ML-HSE06 gives MgSeO4·H2O (space group No. 15) an estimated band gap of 6.0 eV.

ML-r2SCAN gives a-Zn33.8Ge5.6W3.9O56.7 (remark: a learned potential made the glass) a static dielectric constant of 13.

ML-r2SCAN predicts that crystalline Ru3Al on top of hafnium oxide (remark: a learned potential made the glass) has a unrelaxed work of separation of 1.8 J/m².

ML-r2SCAN gives a CaHfO3(112) slab (space group No. 62) (from the bulk band edges) an ionization energy of 6.8 eV.

ML-r2SCAN gives TiV3Ge2C2 (space group P3m1) a plasma frequency of 4.0 eV.

ML-r2SCAN and r2SCAN+rVV10 gives ordered CdTe0.5Se0.5 (space group No. 122) a static dielectric constant of 10.

ML-r2SCAN+rVV10 with HSE06 band edges gives the zinc aluminate (001)/ruthenium aluminide (110) interface an electron barrier of 2.5 eV.

ML-r2SCAN gives BiKNb2O7 (space group No. 26) a bulk modulus of 75 GPa.

ML-r2SCAN+rVV10 gives tetragonal TiAlN2(001) [rock salt (100)]/rhombohedral gallium oxide (0001) (remark: this method failed a lab check) a work of separation of 2.3 J/m².

ML-r2SCAN gives In3Nb13 (space group No. 38) a plasma frequency of 3.3 eV.

ML-r2SCAN+rVV10 gives the tin(100)–single-layer bismuth oxychloride interface a unrelaxed work of separation of 0.3 J/m².

ML-r2SCAN gives MgNi4Se3Te3 (space group No. 121) a formation energy of -0.3 eV/atom.

ML-r2SCAN+rVV10 predicts that AcClO3Ti (space group No. 1) has a mean lattice thermal conductivity with one isotope of each element at 300 K by the Boltzmann equation in r2SCAN of 2.8 W/(m K).

ML-r2SCAN+rVV10 gives hexagonal LaZn5(10-10)/orthorhombic lanthanum yttrium oxide (100) (remark: this method failed a lab check) a work of separation of 1.6 J/m².

ML-r2SCAN predicts that CoMgB metallic glass (atomic ratio Co:Mg:B = 65:13:22) (remark: a learned potential made the glass) has a density of 6.9 g/cm³.

ML-r2SCAN predicts that Ti7Ni6 (space group R-3m) has a plasma frequency of 2.1 eV.